Approximate values from a learned model for known or invented materials (not first-principles results).

HfO2 (Pnma), Nb on Hf's site | ML-r2SCAN with HSE06 band edges (remark: further charges may be stable) | acceptor level (0/-) above Ev 4.15 eV